Surrogate-model predictions

Ca3Ti2O7(100) (Cmc21) on Ba2NF(10-14) (R-3m) by ML-predicted r²SCAN+rVV10 -> work of separation 1.39 J/m²
P63/mmc Er(0001) on P4/mmm FePt(100) by ML-predicted r²SCAN+rVV10 -> work of separation 4.34 J/m²
Ba2CaWO6(110) (I4/m) on SnF3(100) (Fm-3m) by ML-predicted r²SCAN+rVV10 -> work of separation 1.47 J/m²
Pm-3m Ti3InN(110) on P4/mmm PdHg(101) by ML-predicted r²SCAN+rVV10 -> work of separation 3.32 J/m²
Fm-3m Ni(110) on Cmmm BiTi8O7(010) by ML-predicted r²SCAN+rVV10 -> work of separation 3.23 J/m²
Fe2B(001) (I4/mcm) on TiB2(0001) (P6/mmm) by ML-predicted r²SCAN+rVV10 -> work of separation 5.74 J/m²
P63mc AlN(0001)A on Fm-3m Cs2GeF6(111) by ML-predicted r²SCAN+rVV10 -> work of separation 1.03 J/m²
P63/mmc AuSn(10-11) on P4/nmm BaHBr(001) by ML-predicted r²SCAN+rVV10 (remark: this method failed a lab check: work of separation) -> work of separation 0.38 J/m²
SrO-terminated SrTiO3(001) with a Bi(0001) overlayer by ML-predicted r²SCAN+rVV10 (remark: this method failed a lab check: a work of adhesion's change between two substrates) -> work of separation 0.37 J/m²
Cu(111) (Fm-3m) on Li2Se(110) (Fm-3m) by ML-predicted r²SCAN+rVV10 (remark: this method failed a lab check: work of separation) -> work of separation 0.96 J/m²
W(110) (Im-3m) on ScPt3(100) (Pm-3m) by ML-predicted r²SCAN+rVV10 -> work of separation 5.15 J/m²
Zr(0001) on HfO2(210) (polar orthorhombic hafnia structure) by ML-predicted r²SCAN+rVV10 (remark: this method failed a lab check: a work of adhesion's change between two substrates) -> work of separation 2.14 J/m²
K(100) (Im-3m) on Hf2Si(101) (I4/mcm) by ML-predicted r²SCAN+rVV10 -> work of separation 0.76 J/m²
P-3m1 La2O3(0001) on P3221 SiO2(10-11) by ML-predicted r²SCAN+rVV10 -> work of separation 2.85 J/m²
Pm-3m ScPd3(110) on Immm Ti3B4(001) by ML-predicted r²SCAN+rVV10 -> work of separation 3.73 J/m²
Pd3Sn(110) (Pm-3m) on SrRuO3(010) (Pnma) by ML-predicted r²SCAN+rVV10 -> work of separation 2.13 J/m²